Estimated by a model fitted to DFT

Compound & Method & Remark & Work of separation [J/m²] \\
\hline
hexagonal SrAs(10-10)/wurtz-kesterite Ag₂ZnSiS₄(010) interface & ML-estimated r2SCAN+rVV10 & - & 1.11 \\
hexagonal LaZn₅(11-21)/orthorhombic SrCaSi(100) interface & ML-estimated r2SCAN+rVV10 & this method failed a lab check: work of separation & 1.42 \\
R32 Ni3Se2(01-12) on Pa-3 PdAs2(100) & ML-estimated r2SCAN+rVV10 & - & 1.46 \\
L10 NbIr(101)/bcc W(110) interface & ML-estimated r2SCAN+rVV10 & - & 5.32 \\